Machine-learning estimates for known or invented materials:

amorphous NbCo (atomic ratio Nb:Co = 74:26); ML-DFT-r2SCAN (remark: a learned potential made the glass; the modulus is about 15% above a fully relaxed glass's); elastic modulus (E) 117 GPa